# Surrogate-model predictions

Task: estimate the ML-r²SCAN result for the (100) surface of O4Pt (I4/m).
Answer: r2SCAN-calculated nitrogen adsorption energy ΔE_N 1.5 eV

Task: estimate the ML-r²SCAN with HSE06 band edges result for the GaAs(001)/LaIr5 interface (remark: this method failed a lab check).
Answer: ΦBn 0.5 eV